Surrogate-model predictions

Calculations on Pm-3m CoGa(111) on P2_1/m NbSe3(10-1) with ML-estimated r²SCAN+rVV10 yield an ideal work of separation (W_sep) of 1.57 J/m².
With ML-estimated r²SCAN+rVV10, we obtain for Im-3m Fe(110) on Pm-3n V3Si(100) an ideal work of separation (W_sep) of 4.85 J/m².
Calculations on P6_3/mmc Ti3Al(0001) on P4/nmm NdOBr(001) with ML-estimated r²SCAN+rVV10 (remark: this method failed a lab check: work of separation) yield an ideal work of separation (W_sep) of 0.59 J/m².
Calculations on I4/mmm Ca4P2O(001) on Fm-3m CdO(100) with ML-estimated r²SCAN+rVV10 yield an ideal work of separation (W_sep) of 1.18 J/m².
Calculations on P6_3/mmc Zr(0001) on Fddd TiSi2(111) with ML-estimated r²SCAN+rVV10 yield an ideal work of separation (W_sep) of 3.46 J/m².
With ML-estimated r²SCAN+rVV10, we obtain for P6_3/mmc Tm(0001) on Fm-3m PtSn2(110) an ideal work of separation (W_sep) of 2.87 J/m².
Calculations on Zr(0001) on top of MoN(0001) (δ-MoN type) with ML-estimated r²SCAN+rVV10 (remark: this method has passed no lab check, and failed one on pairs that react) yield a separation work of 5.24 J/m².
With ML-estimated r²SCAN+rVV10, we obtain for Fm-3m CoSi2(110) on Fd-3m YPt2(110) an ideal work of separation (W_sep) of 3.4 J/m².